Neural-network predictions for possibly hypothetical materials

ML-r2SCAN+rVV10 with HSE06 band edges run on Pbcn Rh2O3(100) on Pm-3m SrTiO3(100) finished: valence band offset ΔEv (positive if lower in SrTiO₃) = 1.0 eV
ML-r2SCAN+rVV10 with HSE06 band edges run on SrMoO₄ (001) (I4₁/a)/BaO₂ (001) (I4/mmm) interface finished: valence band offset ΔEv (positive if lower in BaO₂) = -2.1 eV
ML-r2SCAN+rVV10 with HSE06 band edges run on SnTe (111) (Fm3̄m)/AlP (110) (F4̄3m) interface finished: valence band offset ΔEv (positive if lower in AlP) = 1.6 eV
ML-r2SCAN+rVV10 with HSE06 band edges run on Si₂N₂O (110) (Cmc2₁)/CuGaS₂ (110) (I4̄2d) interface finished: valence band offset ΔEv (positive if lower in CuGaS₂) = -1.6 eV
ML-r2SCAN+rVV10 with HSE06 band edges run on NaNO₃ (101̄4) (R3̄c)/SnS (100) (Pnma) interface finished: valence band offset ΔEv (positive if lower in SnS) = -3.5 eV
ML-r2SCAN+rVV10 with HSE06 band edges run on R-3m KSmS2(0001) on P3121 BaZnO2(10-10) (remark: 4f levels left out) finished: valence band offset ΔEv (positive if lower in BaZnO₂) = 0.7 eV
ML-r2SCAN+rVV10 with HSE06 band edges run on BaSiF₆ (101̄0) (R3̄m)/Rb₂HgO₂ (001) (I4/mmm) interface finished: valence band offset ΔEv (positive if lower in Rb₂HgO₂) = -5.8 eV
ML-r2SCAN+rVV10 with HSE06 band edges run on GeSe (100) (Pnma)/SiC (111)B (F4̄3m) interface, fit 2 finished: valence band offset ΔEv (positive if lower in SiC) = 0.7 eV
ML-r2SCAN+rVV10 with HSE06 band edges run on Ba₃As₁₄ (010) (P2₁/c)/RbSmS₂ (101̄1) (R3̄m) interface (remark: 4f levels left out) finished: valence band offset ΔEv (positive if lower in RbSmS₂) = 0.9 eV
ML-r2SCAN+rVV10 with HSE06 band edges run on Al₅C₃N (0001) (P6₃/mmc)/Ba₂NF (0001) (R3̄m) interface finished: valence band offset ΔEv (positive if lower in Ba₂NF) = -0.8 eV
ML-r2SCAN+rVV10 with HSE06 band edges run on InP (111)B (F4̄3m)/SnO₂ (100) (P4₂/mnm) interface finished: valence band offset ΔEv (positive if lower in SnO₂) = 2.8 eV
ML-r2SCAN+rVV10 with HSE06 band edges run on CsF (100) (Fm3̄m)/ZnSnSb₂ (100) (I4̄2d) interface finished: valence band offset ΔEv (positive if lower in ZnSnSb₂) = -3.8 eV
ML-r2SCAN+rVV10 with HSE06 band edges run on I-4 Cu2ZnSnS4(001) on I41/amd YVO4(100) finished: valence band offset ΔEv (positive if lower in YVO₄) = 3.4 eV
ML-r2SCAN+rVV10 with HSE06 band edges run on FeSe₂ (010) (Pnnm)/ZnV₂O₆ (101̄) (C2/m) interface finished: valence band offset ΔEv (positive if lower in ZnV₂O₆) = 2.5 eV
ML-r2SCAN+rVV10 with HSE06 band edges run on NiO (100) (Fm3̄m)/RbAlF₄ (001) (P4/mbm) interface finished: valence band offset ΔEv (positive if lower in RbAlF₄) = 1.4 eV
ML-r2SCAN+rVV10 with HSE06 band edges run on SiC (110) (F4̄3m)/CdTe (100) (F4̄3m) interface finished: valence band offset ΔEv (positive if lower in CdTe) = -0.8 eV
ML-r2SCAN+rVV10 with HSE06 band edges run on GaS (0001) (P6₃/mmc)/GaP (110) (F4̄3m) interface, fit 2 finished: valence band offset ΔEv (positive if lower in GaP) = -0.4 eV
ML-r2SCAN+rVV10 with HSE06 band edges run on ZnTe (111)A (F4̄3m)/CuInSe₂ (101) (I4̄2d) interface finished: valence band offset ΔEv (positive if lower in CuInSe₂) = 0.2 eV
ML-r2SCAN+rVV10 with HSE06 band edges run on GdNbO₄ (110) (C2/c)/CaF₂ (110) (Fm3̄m) interface (remark: 4f levels left out) finished: valence band offset ΔEv (positive if lower in CaF₂) = 2.7 eV
ML-r2SCAN+rVV10 with HSE06 band edges run on P63/mmc WSe2(0001) on R-3m Sb2Te3(0001) finished: valence band offset ΔEv (positive if lower in Sb₂Te₃) = -0.3 eV
ML-r2SCAN+rVV10 with HSE06 band edges run on Mg₂Ge (110) (Fm3̄m)/ZnSe (110) (F4̄3m) interface finished: valence band offset ΔEv (positive if lower in ZnSe) = 1.7 eV
ML-r2SCAN+rVV10 with HSE06 band edges run on CuAlS₂ (110) (I4̄2d)/CsS (011) (Immm) interface finished: valence band offset ΔEv (positive if lower in CsS) = -1.2 eV
ML-r2SCAN+rVV10 with HSE06 band edges run on CaZn₂As₂ (0001) (P3̄m1)/Sb₂TeSe₂ (0001) (R3m) interface finished: valence band offset ΔEv (positive if lower in Sb₂TeSe₂) = 0.8 eV
ML-r2SCAN+rVV10 with HSE06 band edges run on CsAuCl₃ (001) (I4/mmm)/SiO₂ (101̄0) (P3₂21) interface finished: valence band offset ΔEv (positive if lower in SiO₂) = 3.6 eV
ML-r2SCAN+rVV10 with HSE06 band edges run on CsICl₂ (011̄2) (R3̄m)/SrMg₂Sb₂ (0001) (P3̄m1) interface finished: valence band offset ΔEv (positive if lower in SrMg₂Sb₂) = -2.2 eV
ML-r2SCAN+rVV10 with HSE06 band edges run on MgO (100) (Fm3̄m)/CdSe (112̄0) (P6₃mc) interface, fit 4 finished: valence band offset ΔEv (positive if lower in CdSe) = -0.8 eV
ML-r2SCAN+rVV10 with HSE06 band edges run on BaHCl (001) (P4/nmm)/CuInS₂ (110) (I4̄2d) interface finished: valence band offset ΔEv (positive if lower in CuInS₂) = -1.3 eV
ML-r2SCAN+rVV10 with HSE06 band edges run on Bi₄Ge₃O₁₂ (100) (I4̄3d)/NaF (100) (Fm3̄m) interface, fit 2 finished: valence band offset ΔEv (positive if lower in NaF) = 1.5 eV
ML-r2SCAN+rVV10 with HSE06 band edges run on PbTiO₃ (100) (P4mm)/RbHoSe₂ (101̄4) (R3̄m) interface, fit 3 (remark: 4f levels left out) finished: valence band offset ΔEv (positive if lower in RbHoSe₂) = -1.5 eV
ML-r2SCAN+rVV10 with HSE06 band edges run on MgSe₂ (100) (Pa3̄)/MnF₂ (110) (P4₂/mnm) interface finished: valence band offset ΔEv (positive if lower in MnF₂) = 1.6 eV
ML-r2SCAN+rVV10 with HSE06 band edges run on I41/amd LuPO4(100) on Im-3 IrSb3(110) finished: valence band offset ΔEv (positive if lower in IrSb₃) = -4.5 eV
ML-r2SCAN+rVV10 with HSE06 band edges run on Ia-3 Mg3P2(110) on F-43m AlAs(110) finished: valence band offset ΔEv (positive if lower in AlAs) = -0.7 eV